Machine-learning estimates, not calculations

{"formula": "monoclinic HfO2", "sg": "P21/c", "case": "C on O's site next to interstitial Co", "xc": "ML-predicted HSE06", "remark": "shallow levels aren't counted", "transition level above valence band (+5/+3) [eV]": 2.21}